Rb2TaS3 in P-1 was studied in ML-r2SCAN + spin-orbit coupling, where its spin-splitting parameter α of the conduction band equals 0.0000 eV Å.
rhombohedral O4Sr3Zn in R-3 was studied in ML-r2SCAN + spin-orbit coupling, where its spin-splitting parameter α of the conduction band equals 0.0000 eV Å.
rhombohedral ordered KBr0.5Cl1.5 in R32 was studied in ML-r2SCAN + spin-orbit coupling, where its spin-splitting parameter α of the conduction band equals 0.0808 eV Å.
monoclinic (C2H5)(C5) in P21/c was studied in ML-r2SCAN + spin-orbit coupling, where its spin-splitting parameter α of the conduction band equals 0.0000 eV Å.
tetragonal FrLiO in P4/nmm was studied in ML-r2SCAN + spin-orbit coupling, where its spin-splitting parameter α of the conduction band equals 0.0000 eV Å.
Within ML-r2SCAN + spin-orbit coupling, monoclinic O4OsTi in P21/c is found to have a spin-splitting parameter α of the conduction band of 0.0000 eV Å.
Within ML-r2SCAN + spin-orbit coupling, Zn2GaSbO6 in R3 is found to have a spin-splitting parameter α of the conduction band of 0.0495 eV Å.
rhombohedral Sc2SnTe4 in R-3m was studied in ML-r2SCAN + spin-orbit coupling, where its spin-splitting parameter α of the conduction band equals 0.0000 eV Å.
Within ML-r2SCAN + spin-orbit coupling, triclinic AsH10N3O2S in P-1 is found to have a spin-splitting parameter α of the conduction band of 0.0000 eV Å.
Within ML-r2SCAN + spin-orbit coupling, monoclinic Se2SnSr in C2/m is found to have a spin-splitting parameter α of the conduction band of 0.0000 eV Å.
Within ML-r2SCAN + spin-orbit coupling, cubic Al2F12Fr3Li3 in Ia-3d is found to have a spin-splitting parameter α of the conduction band of 0.0000 eV Å.
tetragonal CaIn2Se4 in I-4 was studied in ML-r2SCAN + spin-orbit coupling, where its spin-splitting parameter α of the conduction band equals 0.0771 eV Å.
orthorhombic CsLiTe3Th in Cmcm was studied in ML-r2SCAN + spin-orbit coupling, where its spin-splitting parameter α of the conduction band equals 0.0000 eV Å.
Li2Pb2US6 in C2/m was studied in ML-r2SCAN + spin-orbit coupling, where its spin-splitting parameter α of the conduction band equals 0.0000 eV Å.
orthorhombic CMnO3 in Pnma was studied in ML-r2SCAN + spin-orbit coupling, where its spin-splitting parameter α of the conduction band equals 0.0000 eV Å.
Within ML-r2SCAN + spin-orbit coupling, triclinic GePRb3Te7 in P-1 is found to have a spin-splitting parameter α of the conduction band of 0.0000 eV Å.
Within ML-r2SCAN + spin-orbit coupling, rhombohedral Al4Ge5Se10Si2 in R-3m is found to have a spin-splitting parameter α of the conduction band of 0.0000 eV Å.
Within ML-r2SCAN + spin-orbit coupling, monoclinic Br2H7NO2PbSe3 in P21/c is found to have a spin-splitting parameter α of the conduction band of 0.0000 eV Å.
Ba2H2Se in P-3m1 was studied in ML-r2SCAN + spin-orbit coupling, where its spin-splitting parameter α of the conduction band equals 0.0000 eV Å.
Within ML-r2SCAN + spin-orbit coupling, monoclinic ordered LiGaSe1.5Te0.5 in C2 is found to have a spin-splitting parameter α of the conduction band of 0.1535 eV Å.
Within ML-r2SCAN + spin-orbit coupling, monoclinic Li2O4Rb2Si in C2/m is found to have a spin-splitting parameter α of the conduction band of 0.0000 eV Å.
Within ML-r2SCAN + spin-orbit coupling, triclinic C8H6V4OS in P-1 is found to have a spin-splitting parameter α of the conduction band of 0.0000 eV Å.
triclinic BrFP in P-1 was studied in ML-r2SCAN + spin-orbit coupling, where its spin-splitting parameter α of the conduction band equals 0.0000 eV Å.
monoclinic Bi4GeS7 in Cm was studied in ML-r2SCAN + spin-orbit coupling, where its spin-splitting parameter α of the conduction band equals 1.1710 eV Å.
triclinic C17H14FeO3 in P-1 was studied in ML-r2SCAN + spin-orbit coupling, where its spin-splitting parameter α of the conduction band equals 0.0000 eV Å.
Within ML-r2SCAN + spin-orbit coupling, orthorhombic BaBiLiS3 in Pnma is found to have a spin-splitting parameter α of the conduction band of 0.0000 eV Å.
Within ML-r2SCAN + spin-orbit coupling, CBrCl in P-1 is found to have a spin-splitting parameter α of the conduction band of 0.0000 eV Å.
orthorhombic Ca5In2N8Si2 in Pbcn was studied in ML-r2SCAN + spin-orbit coupling, where its spin-splitting parameter α of the conduction band equals 0.0000 eV Å.
Within ML-r2SCAN + spin-orbit coupling, triclinic F30N6O4Se30 in P-1 is found to have a spin-splitting parameter α of the conduction band of 0.0000 eV Å.
gamma-F6Na2Zr was studied in ML-r2SCAN + spin-orbit coupling, where its spin-splitting parameter α of the conduction band equals 0.0000 eV Å.
Within ML-r2SCAN + spin-orbit coupling, trigonal GeI6Mg2 in P-31m is found to have a spin-splitting parameter α of the conduction band of 0.0000 eV Å.
SrLaAlTiO6 in R3 was studied in ML-r2SCAN + spin-orbit coupling, where its spin-splitting parameter α of the conduction band equals 0.0769 eV Å.